Properties predicted by machine learning for known or invented materials

Within ML-r2SCAN+rVV10, melt-quenched amorphous Sb-Te-S-Ge (28 at.% Te, 26 at.% S and 9 at.% Ge, balance Sb) (remark: a learned potential made the glass) is found to have a per-atom formation energy of -0.07 eV per atom.

amorphous SiO2/HfO2 with an oxide layer of 75% Eu and 25% Lu was studied in ML-DFT-r2SCAN (remark: a learned potential made the glass; this method failed a lab check; the HfO2 is largely crystalline), where its V_th shift equals -0.379 V.

Y₁₂Cu₆S (Im-3) was studied in ML-DFT-r2SCAN, where its plasma frequency equals 1.50 eV.

Within ML-HSE06 + SOC, InSb/In₀.₄₃₇₅Al₀.₅₆₂₅As₀.₆₈₇₅Sb₀.₃₁₂₅ grown on In₀.₁₂₅Al₀.₈₇₅Sb(001) (remark: this method failed a lab check) is found to have an E_v(InSb) - E_v(In₀.₄₃₇₅Al₀.₅₆₂₅As₀.₆₈₇₅Sb₀.₃₁₂₅) of 0.66 eV.